Estimates for ideal, clean interfaces

| crystal | method | remark | work of separation W_sep [J/m²] |
|---|---|---|---|
| fcc Cu(110) with a WC-type ZrTe(10-11) overlayer | ML-predicted r2SCAN+rVV10 | - | 2.81 |
| C2/m CoGe(110) on P4/mmm CoPt(101) | ML-predicted r2SCAN+rVV10 | - | 3.22 |
| Pn-3m Ag2O(110) on Fm-3m BaS(100) | ML-predicted r2SCAN+rVV10 | - | 1.22 |
| C2/m Ti8Se3(20-1) on Pnnm OsSb2(010) | ML-predicted r2SCAN+rVV10 | this method failed a lab check: work of separation | 3.49 |
| rock-salt InTe(110) with a cubic LaPd3(100) overlayer | ML-predicted r2SCAN+rVV10 | - | 2.25 |
| orthorhombic Ag2SO4(111) with a tetragonal TiAl3(001) overlayer | ML-predicted r2SCAN+rVV10 | this method failed a lab check: work of separation | 2.06 |
| trigonal PtSe2(0001) with a D022 NbGa3(001) overlayer | ML-predicted r2SCAN+rVV10 | - | 1.18 |
| Fd-3m HfW2(100) on Pm-3n Nb3Te(100) | ML-predicted r2SCAN+rVV10 | - | 5.6 |
| P63/mmc Ti2InN(0001) on P21/c SrBiO3(011) | ML-predicted r2SCAN+rVV10 | this method failed a lab check: work of separation | 4.59 |
| hexagonal NbB2(11-20) with an α-Ga(111) overlayer | ML-predicted r2SCAN+rVV10 | - | 2.39 |
| P-421c Pd4S(100) on Fm-3m HfC(100) | ML-predicted r2SCAN+rVV10 | - | 2.93 |
| tetragonal BaWO4(112) with a cubic LaRh2(100) overlayer | ML-predicted r2SCAN+rVV10 | this method failed a lab check: work of separation | 1.02 |
| cubic TiW(100) [bcc (100)] with a rhombohedral Bi(0001) overlayer | ML-predicted r2SCAN+rVV10 | - | 2.13 |
| monoclinic HfS3(001) with a TiSi2(111) [Fddd] overlayer | ML-predicted r2SCAN+rVV10 | this method failed a lab check: work of separation | 0.39 |
| CuZn(110)/NbO(110) stack | ML-predicted r2SCAN+rVV10 | this method has passed no lab check, and failed one on pairs that react | 2.44 |
| C-type Lu2O3(110) with a C-type Dy2O3(110) overlayer | ML-predicted r2SCAN+rVV10 | - | 2.9 |